Machine-learning estimates, not calculations

ML-predicted r2SCAN+rVV10 predicts that the Rh(100)/Ca2PI(10-14) interface (remark: this method failed a lab check: work of separation) has an ideal work of separation (W_sep) of 2.07 J/m².

ML-predicted r2SCAN+rVV10 gives the NbPd3(112)/CoSi2(111) interface an ideal work of separation (W_sep) of 3.58 J/m².